Estimates, from a fitted model

Columns: ML-estimated band gap E_g [eV]; ML-estimated enthalpy of formation [eV/atom]; ML-estimated modulus of rigidity [GPa]
Sn₀.₉Hf₀.₁S₂ is 2.0 -0.62 21.8
B₂EuMnO₅ is 2.9 -2.79 43.6
Rh₀.₉₆Cu₀.₀₄BO₃ is 2.3 -1.80 101
Zn₀.₀₃Hg₀.₉₇S is 1.4 -0.28 14.3
CF₁₀Gd₂ is 8.7 -3.55 22.4
Br₆Rb₄Sn is 3.5 -1.67 5.9
P4mm LiO₆RhTi₂ is 2.0 -2.57 71
BaWO3(SiO3) is 3.8 -2.85 48.0
NOV is 1.3 -1.54 62
Cs1.8Rb0.2PtBr6 is 1.8 -1.22 6.4
NiO₆Pb₂W is 2.6 -1.67 53
Ir₀.₆₆₃₃In₀.₀₀₆₇S₂ is 1.6 -0.47 80
RbNaGe2N2 is 2.1 -0.27 36.0
Cs0.1Rb0.9Nb3Te2O12 is 3.5 -2.24 36.0
O₂PrZn is 3.0 -2.77 47.2
Sb2SeO6 is 3.5 -1.30 37.4
K₂Nd₂Ti₂.₉₅Sn₀.₀₅O₁₀ is 3.4 -3.28 68
Hg₃K₂S₈Si₂ is 2.9 -0.79 13.2
P3̄m1 CaMg₂P₂ is 2.1 -1.12 43.1
CuGa₀.₃₂In₀.₆₈Te₂ is 1.1 -0.34 21.3
Sb₀.₃Bi₀.₇TeBr is 0.66 -0.41 10.4
Cs2Na0.85K0.15ErCl6 is 7.1 -2.50 11.6
CsCdPSe3 is 2.3 -0.74 9.7
Ni3N2O8 is 3.4 -0.80 41.7
InAs₀.₈₄Sb₀.₁₆ is 0.24 -0.26 27.3
As₂Ba₂Mo₂S₁₁ is 2.0 -0.89 13.5
Ama2 AsEuHfS₄ is 1.8 -1.51 23.6
CCrO₃ is 3.3 -1.87 76
BaGdKO₃ is 5.0 -2.96 38.7
NaZn(OLi)3·3H2O is 5.1 -1.54 19.8
Tl₁.₉K₀.₁S is 1.2 -0.39 7.4
NiO₃Zr is 3.6 -2.72 87